Neural-network predictions for materials that may not exist (not calculations)

CuFe(SeO4)2 (space group #11) | ML-r²SCAN+U shifted to the HSE06 gap | photon energy at which the direct absorption coefficient reaches 1 μm⁻¹: 2.65 eV
RbZnAmF6 (space group #11) | ML-r²SCAN shifted to the HSE06 gap | photon energy at which the direct absorption coefficient reaches 1 μm⁻¹: 4.57 eV
C4H12AlN (space group #14) | ML-r²SCAN+rVV10 shifted to the HSE06 gap | photon energy at which the direct absorption coefficient reaches 1 μm⁻¹: 6.71 eV
KFeCrF6 (space group #15) | ML-r²SCAN+U shifted to the HSE06 gap | photon energy at which the direct absorption coefficient reaches 1 μm⁻¹: 4.61 eV
Na2Sc2PaSe6 (space group #12) | ML-r²SCAN+rVV10 shifted to the HSE06 gap | photon energy at which the direct absorption coefficient reaches 1 μm⁻¹: 1.70 eV
Mn3Hf3Se2O16 (space group #44) | ML-r²SCAN+U shifted to the HSE06 gap | photon energy at which the direct absorption coefficient reaches 1 μm⁻¹: 2.71 eV
La2Y3Lu3S12 (space group P21/m) | ML-r²SCAN+rVV10 shifted to the HSE06 gap | photon energy at which the direct absorption coefficient reaches 1 μm⁻¹: 2.64 eV
Ag12At4S3O (space group R3m) | ML-r²SCAN+rVV10 shifted to the HSE06 gap | photon energy at which the direct absorption coefficient reaches 1 μm⁻¹: 1.07 eV
CsKOsO4 (space group #82) | ML-r²SCAN shifted to the HSE06 gap | photon energy at which the direct absorption coefficient reaches 1 μm⁻¹: 2.85 eV
Ca2OsNO6 (space group #12) | ML-r²SCAN shifted to the HSE06 gap | photon energy at which the direct absorption coefficient reaches 1 μm⁻¹: 1.68 eV
Cr2Mo3Se12S3 (space group #2) | ML-r²SCAN shifted to the HSE06 gap + SOC | photon energy at which the direct absorption coefficient reaches 1 μm⁻¹: 1.37 eV
YNb3N6 (space group #11) | ML-r²SCAN shifted to the HSE06 gap | photon energy at which the direct absorption coefficient reaches 1 μm⁻¹: 1.46 eV
KLi2AcSb2 (space group #164) | ML-r²SCAN+rVV10 shifted to the HSE06 gap | photon energy at which the direct absorption coefficient reaches 1 μm⁻¹: 1.70 eV
MgFe4Po4Se4O27 (space group #14) | ML-r²SCAN shifted to the HSE06 gap | photon energy at which the direct absorption coefficient reaches 1 μm⁻¹: 3.75 eV
In3As2PO12 (space group #146) | ML-r²SCAN shifted to the HSE06 gap | photon energy at which the direct absorption coefficient reaches 1 μm⁻¹: 4.57 eV
C5H12ClNO (space group #11) | ML-r²SCAN+rVV10 shifted to the HSE06 gap | photon energy at which the direct absorption coefficient reaches 1 μm⁻¹: 7.22 eV
C10Cs17NO5Se (space group #2) | ML-r²SCAN+rVV10 shifted to the HSE06 gap | photon energy at which the direct absorption coefficient reaches 1 μm⁻¹: 2.06 eV
NiMn3Sn2(NbO4)6 (space group #1) | ML-r²SCAN+U shifted to the HSE06 gap | photon energy at which the direct absorption coefficient reaches 1 μm⁻¹: 2.18 eV
ordered RbI0.5Cl0.5 (space group #166) | ML-r²SCAN shifted to the HSE06 gap + SOC | photon energy at which the direct absorption coefficient reaches 1 μm⁻¹: 4.72 eV
Al2TiSnO7 (space group #74) | ML-r²SCAN shifted to the HSE06 gap | photon energy at which the direct absorption coefficient reaches 1 μm⁻¹: 4.43 eV
Rb3Y3Se4S2 (space group Cmcm) | ML-r²SCAN+rVV10 shifted to the HSE06 gap | photon energy at which the direct absorption coefficient reaches 1 μm⁻¹: 3.25 eV
P2H2C3N3Cl2O2 (space group #15) | ML-r²SCAN+rVV10 shifted to the HSE06 gap | photon energy at which the direct absorption coefficient reaches 1 μm⁻¹: 4.28 eV
ordered Zn0.5Mg0.5FeO3 (space group #1) | ML-r²SCAN+U shifted to the HSE06 gap | photon energy at which the direct absorption coefficient reaches 1 μm⁻¹: 1.66 eV
K2PaF6 (space group P42/mnm) | ML-r²SCAN shifted to the HSE06 gap | photon energy at which the direct absorption coefficient reaches 1 μm⁻¹: 5.51 eV